ML estimates

We ran ML-r2SCAN+rVV10 on Ba1 O12 Se4 Y2 (P-1) and found that its ΔE$_f$ is -2.08 eV per atom. When glassy Te$_{55}$S$_{39}$Mg$_6$ is calculated with ML-r2SCAN+rVV10 (remark: a learned potential made the glass), the Young modulus is 19.2 GPa. We ran ML-r²SCAN on Cu1 Li2 O4 Sc1 (I-4m2) and found that its effective mass of a hole (m*$_h$) is 0.88 m₀. We ran ML-r2SCAN+rVV10 with HSE06 band edges on TiAl(101) on Li3PO4(110) (lithiophosphate structure) and found that its n-type barrier height is 3.83 eV. When glassy Nb$_2$O$_5$-La$_2$O$_3$-Bi$_2$O$_3$-ZrO$_2$ (27.6 mol% ZrO$_2$, 23.3 mol% La$_2$O$_3$ and 16.4 mol% Bi$_2$O$_3$, balance Nb$_2$O$_5$) is calculated with ML-r2SCAN+rVV10 (remark: a learned potential made the glass), the energy of formation ΔE$_f$ is -3.02 eV per atom. We ran ML-r²SCAN on Bi2 Mg1 S4 (P6$_3$) (300 K) and found that its phonon thermal conductivity of the isotopically pure crystal is 1.28 W/(m·K). When As1 Be1 K1 O4 (I-4) is calculated with ML-r²SCAN, the electron effective mass m* is 0.57 m₀. We ran ML-HSE06+SOC on an Al$_{0.3125}$In$_{0.6875}$As/MgSe heterostructure, coherently strained to (001)-oriented In$_{0.75}$Ga$_{0.25}$P (remark: this method failed a lab check) and found that its E$_c$(MgSe) - E$_c$(In$_{0.6875}$Al$_{0.3125}$As) is 0.61 eV. We ran ML-r²SCAN on Sr3Hf2O7 (Cmcm) (remark: without LO-TO splitting) and found that its highest-frequency Γ mode without LO–TO splitting is 804 cm-1. We ran ML-r2SCAN and HSE06 on Ba5(AsO4)3S (P21/m) and found that its ε(0) is 12.3. We ran ML-r²SCAN on a dilute Fe solute in Pd (Fm-3m) and found that its heat of solution with respect to the pure elemental solute is -0.81 eV. When AlAs0.375P0.625/In0.0625Al0.9375P on AlAs0.0625P0.9375(001) is calculated with ML-HSE06+SOC (remark: this method failed a lab check), the E$_c$(In$_{0.0625}$Al$_{0.9375}$P) - E$_c$(AlAs$_{0.375}$P$_{0.625}$) is -0.02 eV.